These calculated values have been blurred a little, so none is exact.

Turning to nickel interstitial migration in zircon-type hafnium(IV) silicate (q = 0), the approximate HSE06 migration barrier (along [0 0 1]) amounts to about 0.2 eV.
The approximate HSE06 value of the binding energy (positive if they attract) (Fermi level at mid-gap) for the (Sr_Hf + Vac_O) complex in m-hafnium(IV) oxide is about 1.8 eV.
The approximate HSE06 + spin-orbit coupling value of the hole barrier from the first layer into the second for the In0.1875Al0.75Ga0.0625P/GaAs heterojunction on GaAs(001) is -0.86 eV.
What does approximate r2SCAN give for the binding energy (positive if they attract) (Cl_C(+2) + N_C(+1) → Cl_C–N_C(+3)) of Cl on C's site next to N on C's site in 4H-SiC (P63mc)? about -0.8 eV.
Modelling zirconium interstitial migration in zircon-type hafnium(IV) silicate (q = +2) with approximate r2SCAN, one finds that the upper bound on the migration barrier (in all three dimensions) is about 2.24 eV.
Entry for the (Li_Mg + N_O) complex in MgO (magnesium monoxide) (No. 225): approximate HSE06 transition level above valence band (-1/-2) = about 3.16 eV.
Density functional theory with approximate r2SCAN+rVV10 with HSE06 band edges puts the electron barrier from the lower sheet into the upper for a BiOCl/PtTe2 van der Waals heterostructure (remark: unreliable, as it has next to no gap) at about -0.6 eV.
